Output of a DFT surrogate for real and hypothetical materials:

Calculations on C12H8FeCuN8O4 in C2/c with ML-r2SCAN+rVV10 yield a magnetic moment of 0.038 μB per atom.
Calculations on VHgLi2O3N in Pmn21 with ML-HSE yield a magnetic moment of 0.000 μB per atom.
With ML-r2SCAN+rVV10, we obtain for PtTa2O7 in I-4m2 a magnetic moment of 0.000 μB per atom.
Calculations on Zr2SnCuTe4 in Imma with ML-r2SCAN+rVV10 yield a magnetic moment of 0.000 μB per atom.